Estimates, from a fitted model

# ML-estimated elastic constant C12 [GPa]; ML-estimated Young's modulus [GPa]; ML-estimated compression modulus [gigapascals]
CePt5Rh, 164, 222, 200
Fe0.57Ni0.43, 127, 159, 150
NaTl4Zn2I9, 9.5, 17.3, 14
Si2Ir3O10, 195, 253, 240
Be3Au, 92, 191, 140
Be2CO4, 67, 141, 100
VFePd (Fm-3m), 125, 190, 170
CrGe0.75Rh0.25Cu, 98, 148, 130
Fe0.3Ni3.7, 144, 224, 190
Eu2Hf2O7 (europium hafnate), 104, 239, 180
Y0.97Ge3.03, 50, 110, 77
LaSiAg4Ru, 83, 105, 100
Cu0.06Mn0.94F2, 79, 80, 90
ScVCr3O13, 24.4, 56, 40
Ho1.9In0.1CF2, 73, 137, 110
Sm3Fe5O12, 110, 182, 160
NiBrF, 40.9, 49.1, 34
ErVTe4, 20.3, 46.0, 36
Ca2Sc3AlO8, 97, 214, 160
Co0.05Lu0.95, 34.2, 64, 52
LaB12 (lanthanum dodecaboride), 88, 454, 210
CdICu2, 39.9, 39.3, 38
Sr2I17, 6.2, 10.0, 8.0
Mn3Al2(SiS4)3, 36.5, 73, 56
PdSe1.76S0.2, 35.9, 53, 42
Cd2Si, 41.6, 83, 63
Se0.95S0.05O2, 23.5, 34.4, 32
Bi3Zr4O12(NO3), 74, 126, 120
KSm3P3IO15, 43.9, 104, 90
In2CF2 (P-3m1), 37.9, 48.9, 43
Ni0.9Pt0.1, 154, 224, 200
KTa3Br15Cl, 6.7, 15.0, 10